Calculated results with some random noise added

At the approximate HSE06 level, F on O's site next to interstitial F in monoclinic ZrO2 (P21/c) (remark: F_O–F_i can rearrange into a lower defect; F_i can rearrange into a lower defect) shows a binding energy (positive if they attract) (F_O(0) + F_i(-1) → F_O–F_i(-1)) of 0.43 eV.